Task: estimate the ML model of a dielectric-dependent hybrid+SOC result for β-Al$_{0.5}$In$_{0.25}$Ga$_{1.25}$O$_{3}$/β-Al$_{0.75}$Ga$_{1.25}$O$_{3}$ on β-Al$_{0.75}$In$_{0.25}$GaO$_{3}$(010) (remark: this method failed a lab check).
Answer: conduction-band offset (second layer minus the first layer) 0.55 eV

Q: What does ML-r2SCAN+rVV10 give for orthorhombic Ba$_{4}$Tb$_{2}$Cd$_{3}$S$_{10}$ (Cmc2$_{1}$, No. 36)?
A: The average electron effective mass is 0.51 m0.

Q: What does ML-HSE06 on a learned potential's paths give for Sr interstitial migration in tetragonal SrMnCl$_{4}$ (I4$_{1}$/a, No. 88) (ion charge: 2, path: the easiest)?
A: The migration barrier is 1.02 eV.

Task: estimate the ML-DFT-r2SCAN result for a neutral missing Zn atom in orthorhombic ZnTa$_{2}$N$_{4}$ (Pnma, No. 62) (Zn-rich).
Answer: ΔE$_{f}$ 3.13 eV

Task: estimate the ML-r2SCAN+rVV10 result for tetragonal MgSnNpF$_{6}$ (I4/mmm, No. 139).
Answer: hole effective mass 20.0 m0

Task: estimate the ML-DFT-r2SCAN result for amorphous SiO2/HfO2 with an oxide layer of 75% P and 25% Mo (remark: a learned potential made the glass; this method failed a lab check; the HfO2 is largely crystalline).
Answer: ΔV$_{th}$ -0.457 V

Q: What does ML-r2SCAN+rVV10 give for monoclinic In$_{2}$GaAlSe$_{4}$ (C2, No. 5)?
A: The average electron effective mass is 0.35 m0.

Task: estimate the ML-DFT-r2SCAN result for tetragonal ScCu$_{9}$Al$_{4}$ (I4/mcm, No. 140).
Answer: intrinsic resistivity at 300 K 23.0 uOhm cm